Surrogate-model predictions

According to ML-HSE06, the 1NN complex of a single Ca atom replacing Hf with the Ge-on-Hf substitution in HfZrO4 (Pc) (an ordered alloy) has a Fermi-level-dependent binding energy at mid-gap of 0.31 eV. According to ML-HSE06, N on O's site next to Sc on Al's site in theta-Al2O3 (C2/m) has a complex binding energy, N_O(+3) + Sc_Al(0) → N_O–Sc_Al(+3) of -0.05 eV. According to ML-predicted HSE06, the Si_O substitutional defect immediately neighbouring Al on the Hf sublattice in monoclinic HfO2 has an equilibrium binding energy at the conduction band's bottom of 0.47 eV. According to ML-predicted HSE, an interstitial F atom neighboring an interstitial vanadium atom in zinc-blende silicon carbide has a binding energy Eb (positive means attraction) for F_i⁻¹ + vanadium_i⁺² -> (F_i–vanadium_i)⁺¹ of 1.62 eV. At the surrogate HSE06 level, a Fe interstitial beside Ge in place of one Ga atom in wurtzite GaN (P63mc) shows a fixed-charge binding energy (q = +3) of -1.07 eV. At the ML-HSE06 level, N substituting for O in the first coordination shell of the Cr interstitial in bixbyite In2O3 shows a complex binding energy for total charge +6 of -2.2 eV.